At the ML-r²SCAN+rVV10 with HSE06 band edges level, the monoclinic Y$_2$SiO$_5$ (10$\bar{1}$)/cubic ZnSe (110) interface shows a valence band offset E$_v$(Y$_2$SiO$_5$) − E$_v$(ZnSe) of -2.51 eV.
At the ML-r²SCAN+rVV10 with HSE06 band edges level, the rhombohedral NaScO$_2$ (10$\bar{1}$4)/rock-salt LiF (100) interface shows a valence band offset E$_v$(NaScO$_2$) − E$_v$(LiF) of 3.41 eV.
At the ML-r²SCAN+rVV10 with HSE06 band edges level, the rhombohedral B (11$\bar{2}$0)/cubic Si (110) interface, coincidence cell 2 shows a valence band offset E$_v$(B) − E$_v$(Si) of 0.53 eV.
At the ML-r²SCAN+rVV10 with HSE06 band edges level, the tetragonal AgIn$_5$Se$_8$ (001)/rock-salt NiO (100) interface shows a valence band offset E$_v$(AgIn$_5$Se$_8$) − E$_v$(NiO) of 0.04 eV.
According to ML-r²SCAN+rVV10 with HSE06 band edges, the Ruddlesden-Popper Ca$_3$Ti$_2$O$_7$ (100)/cubic SrTiO$_3$ (110) interface has a valence band offset E$_v$(Ca$_3$Ti$_2$O$_7$) − E$_v$(SrTiO$_3$) of 0.09 eV.
According to ML-r²SCAN+rVV10 with HSE06 band edges, the orthorhombic Ag$_2$GeS$_3$ (010)/hexagonal InN (10$\bar{1}$0) interface has a valence band offset E$_v$(Ag$_2$GeS$_3$) − E$_v$(InN) of 0.58 eV.
According to ML-r²SCAN+rVV10 with HSE06 band edges, the cubic BaSnO$_3$ (110)/tetragonal BAsO$_4$ (100) interface has a valence band offset E$_v$(BaSnO$_3$) − E$_v$(BAsO$_4$) of 1.32 eV.
According to ML-r²SCAN+rVV10 with HSE06 band edges, the cubic ZrO$_2$ (111)/orthorhombic FeP$_2$ (010) interface has a valence band offset E$_v$(ZrO$_2$) − E$_v$(FeP$_2$) of -2.39 eV.
At the ML-r²SCAN+rVV10 with HSE06 band edges level, the orthorhombic CsO (010)/SiC (110) (F$\bar{4}$3m) interface shows a valence band offset E$_v$(CsO) − E$_v$(SiC) of 0.63 eV.
According to ML-r²SCAN+rVV10 with HSE06 band edges, Pbcn Rh2S3(001) on Fd-3m Si(100) has a valence band offset E$_v$(Rh$_2$S$_3$) − E$_v$(Si) of -0.19 eV.
According to ML-r²SCAN+rVV10 with HSE06 band edges, the orthorhombic Rh$_2$O$_3$ (100)/cubic CaO (100) interface has a valence band offset E$_v$(Rh$_2$O$_3$) − E$_v$(CaO) of 1.03 eV.
At the ML-r²SCAN+rVV10 with HSE06 band edges level, Immm RbO(001) on P3221 SiO2(01-11) shows a valence band offset E$_v$(RbO) − E$_v$(SiO$_2$) of 6.09 eV.